{"formula": "CdSiO3", "sg": "R-3", "xc": "ML-r2SCAN", "static dielectric constant": 12}
{"formula": "Ca2BaSbP", "sg": "P4mm, tetragonal", "xc": "ML-r²SCAN and r²SCAN+rVV10", "static dielectric constant": 12}